Ca(111) on Y2SiO5(−111) (X2 oxyorthosilicate structure) by ML-r2SCAN+rVV10 with HSE06 band edges => electron barrier height 1.6 eV
TiN(001) on LiYF4(101) (scheelite structure) by ML-r2SCAN+rVV10 with HSE06 band edges => electron barrier height 2.6 eV
Nb(110) on Li2SiO3(100) (lithium metasilicate structure) by ML-r2SCAN+rVV10 with HSE06 band edges => electron barrier height 2.1 eV
CeO2(110)–Pb(111) interface by ML-r2SCAN+rVV10 with HSE06 band edges => electron barrier height 0.9 eV